ML estimates for materials that may not exist (not calculations).

[ML-r²SCAN+rVV10] Si21.9B11.8Al6.9O34.4N24.9 glass (remark: a learned potential made the glass): density = 2.5 g/cm³
[ML-r²SCAN+rVV10] amorphous Sn74In12Ga9Si5 oxide (remark: a learned potential made the glass): density = 6.3 g/cm³
[ML-r²SCAN+rVV10] amorphous As23Ga43Se34 (remark: a learned potential made the glass): density = 5.0 g/cm³
[ML-DFT (r2SCAN)] Nb3B2 glass (remark: a learned potential made the glass): density = 7.4 g/cm³
[ML-r²SCAN+rVV10] Zr23.9Hf5.2Ta3.6O67.3 glass (remark: a learned potential made the glass): density = 6.5 g/cm³
[ML-DFT (r2SCAN)] amorphous Co52B37W11 (remark: a learned potential made the glass): density = 9.8 g/cm³
[ML-DFT (r2SCAN)] non-crystalline molybdenum-calcium-cobalt (68 at.% Mo, 19 at.% Ca and 13 at.% Co) (remark: a learned potential made the glass): density = 7.2 g/cm³
[ML-r²SCAN+rVV10] amorphous Cr87Si13 oxynitride with 50% N (remark: a learned potential made the glass): density = 4.4 g/cm³
[ML-r²SCAN+rVV10] amorphous Ta59O29La12 oxide (remark: a learned potential made the glass): density = 6.9 g/cm³
[ML-r²SCAN+rVV10] amorphous Al49Nb31Ta20 oxide (remark: a learned potential made the glass): density = 4.8 g/cm³
[ML-r²SCAN+rVV10] Si28.7Zr9.6O32.1N29.6 glass (remark: a learned potential made the glass): density = 3.5 g/cm³
[ML-DFT (r2SCAN)] non-crystalline iron-cobalt-boron (77 at.% Fe, 12 at.% Co and 11 at.% B) (remark: a learned potential made the glass): density = 7.6 g/cm³
[ML-r²SCAN+rVV10] amorphous Ga54Sb16Te30 (remark: a learned potential made the glass): density = 5.6 g/cm³
[ML-r²SCAN+rVV10] amorphous Zn53Ge24Cu23 oxide (remark: a learned potential made the glass): density = 5.2 g/cm³
[ML-r²SCAN+rVV10] La23Hf7.9Zr3.4Lu3.4O62.3 glass (remark: a learned potential made the glass): density = 7.0 g/cm³
[ML-r²SCAN+rVV10] (La0.53Al0.47)2O3 glass (remark: a learned potential made the glass): density = 5.1 g/cm³
[ML-r²SCAN+rVV10] amorphous Hf95Sc5 oxide (remark: a learned potential made the glass): density = 9.3 g/cm³
[ML-r²SCAN+rVV10] amorphous Ge25Sb15Se51S9 (remark: a learned potential made the glass): density = 4.5 g/cm³
[ML-DFT (r2SCAN)] non-crystalline aluminum-titanium (72 at.% Al and 28 at.% Ti) (remark: a learned potential made the glass): density = 3.6 g/cm³
[ML-r²SCAN+rVV10] Nb14.8Al11.5Zr6.6O67.2 glass (remark: a learned potential made the glass): density = 4.4 g/cm³
[ML-r²SCAN+rVV10] Ta17.8Al8.9Ti5.1O68.2 glass (remark: a learned potential made the glass): density = 6.2 g/cm³
[ML-r²SCAN+rVV10] amorphous Se74Zn26 oxide (remark: a learned potential made the glass): density = 4.4 g/cm³
[ML-DFT (r2SCAN)] non-crystalline iron-zirconium-boron (77 at.% Fe, 8 at.% Zr and 15 at.% B) (remark: a learned potential made the glass): density = 7.3 g/cm³
[ML-r²SCAN+rVV10] amorphous Si50Hf30Ge20 oxide (remark: a learned potential made the glass): density = 4.4 g/cm³